Machine-learning estimates, not calculations

With surrogate r²SCAN+rVV10, we obtain for P63/mcm Hf5Ge3(0001) on P63/mmc Nb4AlC3(0001) a work of separation per unit area of 4.09 J m-2.

With surrogate r²SCAN+rVV10, we obtain for F-43m InP(111)B on R-3m Ge4As2Te7(0001) a work of separation per unit area of 0.37 J m-2.

Calculations on Nd(0001) on LuN(100) with surrogate r²SCAN+rVV10 (remark: this method failed a lab check: work of separation) yield a work of separation per unit area of 1.61 J m-2.

Calculations on trigonal Si3N4(10-10) on ZnSnP2(110) with surrogate r²SCAN+rVV10 yield a work of separation per unit area of 1.5 J m-2.

With surrogate r²SCAN+rVV10, we obtain for the Rh(001)–TaB(101) interface (remark: this method has passed no lab check, and failed one on pairs that react) an interface separation energy of 5.21 J m-2.

Calculations on the Sn(100)–LaB6(111) interface with surrogate r²SCAN+rVV10 (remark: this method has passed no lab check, and failed one on pairs that react) yield an interface separation energy of 0.93 J m-2.

With surrogate r²SCAN+rVV10, we obtain for AlB2-type YSi2(10-10) on Ir2P(100) a work of separation per unit area of 6.73 J m-2.

Calculations on Sr(111) on ZrO2(111) (baddeleyite structure) with surrogate r²SCAN+rVV10 (remark: this method failed a lab check: a work of adhesion's change between two substrates) yield an interface separation energy of 0.96 J m-2.

Calculations on P63/mmc Ti2GaN(0001) on Im-3m Li(111) with surrogate r²SCAN+rVV10 yield a work of separation per unit area of 2.19 J m-2.

With surrogate r²SCAN+rVV10, we obtain for PtSn(10-11) on Pd(110) a work of separation per unit area of 3.42 J m-2.

With surrogate r²SCAN+rVV10, we obtain for Fm-3m CoSi2(110) on P63/mmc Mg(10-10) a work of separation per unit area of 2.43 J m-2.

With surrogate r²SCAN+rVV10, we obtain for TaNi3(010) on FeRh(100) a work of separation per unit area of 4.67 J m-2.

With surrogate r²SCAN+rVV10, we obtain for MgAu(111) on NaYS2(0001) (remark: this method failed a lab check: work of separation) a work of separation per unit area of 0.6 J m-2.

Calculations on BaO(100) on OsP2(101) with surrogate r²SCAN+rVV10 yield a work of separation per unit area of 0.82 J m-2.

Calculations on Pm-3m Ti3InN(100) on F-43m BeTe(110) with surrogate r²SCAN+rVV10 (remark: this method failed a lab check: work of separation) yield a work of separation per unit area of 1.43 J m-2.

With surrogate r²SCAN+rVV10, we obtain for NbP(001) on MgF2(100) (remark: this method failed a lab check: work of separation) a work of separation per unit area of 0.9 J m-2.

Calculations on P4/mbm Hf3Ge2(110) on Cmm2 V2MoO8(010) with surrogate r²SCAN+rVV10 (remark: this method failed a lab check: work of separation) yield a work of separation per unit area of 3.42 J m-2.

Calculations on SrHfO3(101) on monoclinic Al2O3(100) with surrogate r²SCAN+rVV10 yield a work of separation per unit area of 1.82 J m-2.

Calculations on Pm-3m ZrRu(100) on Pm-3m BaMoO3(110) with surrogate r²SCAN+rVV10 yield a work of separation per unit area of 2.83 J m-2.

With surrogate r²SCAN+rVV10, we obtain for CuAl2(211) on SiC(100) [F-43m] (remark: this method failed a lab check: work of separation) a work of separation per unit area of 4.18 J m-2.

Calculations on SrGa4(103) on Mo3B2(100) with surrogate r²SCAN+rVV10 yield a work of separation per unit area of 2.78 J m-2.

With surrogate r²SCAN+rVV10, we obtain for HfSi2(001) on Pt3Ge2(101) a work of separation per unit area of 2.7 J m-2.

With surrogate r²SCAN+rVV10, we obtain for Au(100) on RbNdSe2(10-14) (remark: this method failed a lab check: work of separation) a work of separation per unit area of 0.87 J m-2.

Calculations on the Pt(111)–HfSi(111) interface with surrogate r²SCAN+rVV10 (remark: this method has passed no lab check, and failed one on pairs that react) yield an interface separation energy of 4.49 J m-2.